Within ML-r²SCAN+U, NaTlBe<sub>2</sub>F<sub>6</sub> (space group No. 15) is found to have a heat of formation of -3.15 eV atom⁻¹.
MnSnO<sub>4</sub> (space group No. 13) was studied in ML-HSE06, on the structure from r²SCAN+U, where its ion-clamped dielectric constant equals 5.76.
Si<sub>0.75</sub>Mg<sub>0.25</sub>O<sub>1.75</sub> glass was studied in ML-DFT-r2SCAN (remark: a learned potential made the glass), where its per-atom formation energy equals -2.91 eV atom⁻¹.
The (101) facet of Na<sub>3</sub>Ca<sub>2</sub>Zn<sub>4</sub>Si<sub>6</sub>N<sub>13</sub> (space group No. 141) was studied in ML-DFT-r2SCAN, where its surface energy γ equals 1.60 J/m2.
amorphous Ge61Ta22Sr17 oxide was studied in ML-DFT-r2SCAN (remark: a learned potential made the glass), where its static dielectric constant ε<sub>0</sub> equals 10.2.
CoCr<sub>3</sub>Ga<sub>4</sub> (space group No. 139) was studied in ML-DFT-r2SCAN, where its G-modulus equals 64 GPa.
Within ML-DFT-r2SCAN, AlIn<sub>2</sub>Ni<sub>15</sub>Pt<sub>18</sub> (space group No. 6) is found to have an estimated band gap E<sub>g</sub> of 0.00 eV.
Cu<sub>4</sub>MgSc<sub>4</sub>Ti<sub>2</sub>S<sub>12</sub> (space group No. 166) was studied in ML-DFT-r2SCAN, where its heat of formation equals -1.49 eV atom⁻¹.
V<sub>2</sub>Ni<sub>3</sub>PdRh<sub>9</sub>Au<sub>3</sub> (space group No. 157) was studied in ML-DFT-r2SCAN, where its ω<sub>p</sub> equals 3.79 eV.
UIn<sub>6</sub>O<sub>12</sub> (space group No. 2) was studied in ML-DFT-r2SCAN, where its G-modulus equals 56 GPa.
The (031) surface of Pt2CrSi (space group Fmmm) was studied in ML-DFT-r2SCAN, where its work function equals 4.79 eV.
single-layer h-BN/indium (101) was studied in ML-r²SCAN+rVV10 with HSE06 band edges (remark: this method failed a lab check), where its Schottky barrier Φ<sub>n</sub> equals 2.52 eV.
Within ML-DFT-HSE06, the (100) facet of Al<sub>6</sub>In<sub>3</sub>Ga<sub>16</sub>Bi<sub>2</sub>Sb<sub>23</sub> (space group No. 5) (from the bulk band edges) is found to have an ionization energy of 4.75 eV.
a-MgSrSiOx (Mg:Sr:Si = 52:25:23) was studied in ML-DFT-r2SCAN (remark: a learned potential made the glass), where its estimated electronic gap counting tail states equals 3.84 eV.
Within ML-r²SCAN+rVV10, the trigonal hafnium disulfide (0001)/chalcopyrite copper indium telluride (001) interface (remark: this method failed a lab check) is found to have a work of separation of 0.16 J/m2.
SrAu<sub>6</sub>In<sub>2</sub>Al<sub>2</sub> (space group No. 12) was studied in ML-r²SCAN, from the Fermi surface, where its mean plasma frequency equals 5.17 eV.
Within ML-r²SCAN+rVV10 with HSE06 band edges, a 1T'-MoTe<sub>2</sub> (001)/orthorhombic thallium fluoroberyllate (001) stack (remark: this method failed a lab check) is found to have a Schottky barrier Φ<sub>n</sub> of 3.07 eV.
The (10-1) facet of Ba<sub>4</sub>Ca<sub>2</sub>La<sub>3</sub>F<sub>21</sub> (space group No. 2) (from the bulk band edges) was studied in ML-DFT-HSE06, where its ionization energy equals 8.92 eV.
Te<sub>0.67</sub>Nb<sub>0.19</sub>La<sub>0.14</sub>O<sub>2.02</sub> glass was studied in ML-r²SCAN+rVV10 (remark: a learned potential made the glass), where its energy of formation ΔE<sub>f</sub> equals -1.84 eV atom⁻¹.
The (10-10) facet of Ca<sub>3</sub>Ge<sub>5</sub> (space group No. 189) was studied in an ML model of the study of adsorption in HSE06+D4 (starting from r²SCAN's structures), where its O* adsorption energy ΔE<sub>ads</sub> (hybrid DFT, HSE06+D4) equals -1.22 eV.
Within ML-DFT-r2SCAN, Ir3Lu on amorphous Al2O3 with 7 O/nm² between them (remark: a learned potential made the glass; this method failed a lab check) is found to have a metal gate effective work function of 4.90 eV.
the zirconia/largely disordered Zr<sub>3</sub>Sn interface, with 7 O/nm² at the interface was studied in ML-DFT-r2SCAN (remark: a learned potential made the glass; this method failed a lab check), where its metal gate effective work function equals 3.57 eV.
Ta<sub>0.81</sub>Y<sub>0.19</sub>O<sub>2.31</sub> glass was studied in ML-DFT-r2SCAN (remark: a learned potential made the glass), where its estimated electronic gap counting tail states equals 3.67 eV.
K on GaAs(001) was studied in ML-DFT-r2SCAN, where its interface energy equals -0.28 J/m2.
Within ML-r²SCAN+rVV10 with HSE06 band edges, the monoclinic indium germanate (010)/rhombohedral alumina (0001) heterojunction is found to have a barrier height for holes going from In<sub>2</sub>Ge<sub>2</sub>O<sub>7</sub> to Al<sub>2</sub>O<sub>3</sub> of -0.39 eV.
Within ML-r²SCAN+rVV10, a pair of Sn_Rb and Rb_Sn antisite defects in Rb<sub>3</sub>Sn<sub>5</sub>S<sub>12</sub> (space group No. 160) (charge: 0) is found to have an antisite pair formation energy (nearby sites) of 1.92 eV.
Within ML-r²SCAN with HSE06 band edges, H<sub>i</sub> in indium titanate (space group No. 62) (growth conditions giving the lowest defect formation energy) (remark: further charges may be stable) is found to have a formation energy for E<sub>F</sub> in the middle of the band gap of -0.25 eV.
The (10-10) surface of Sr6ZnTe2 (space group P-62m) was studied in ML-BEEF-vdW, on RPBE's structures, where its energy of adsorption E<sub>ad</sub> of hydrogen at the BEEF-vdW level equals -0.83 eV.
single-layer hafnium diselenide/nickel disilicide (110) was studied in ML-r²SCAN+rVV10 with HSE06 band edges (remark: this method failed a lab check), where its Schottky barrier Φ<sub>n</sub> equals 0.30 eV.
YAg<sub>2</sub>BiSe<sub>4</sub> (space group No. 10) (at 300 kelvin) was studied in ML-DFT-r2SCAN, where its monoisotopic lattice thermal conductivity equals 0.72 W m⁻¹ K⁻¹.
BaCu<sub>2</sub>GeS<sub>4</sub> (space group No. 121) was studied in ML-DFT-r2SCAN, where its heat of formation equals -0.91 eV atom⁻¹.
Mg on Al's site in Al2SiO5 (space group Pnnm) (in the growth that favours it most) was studied in ML-r²SCAN with HSE06 band edges (remark: further charges may be stable), where its formation energy for E<sub>F</sub> in the middle of the band gap equals -0.07 eV.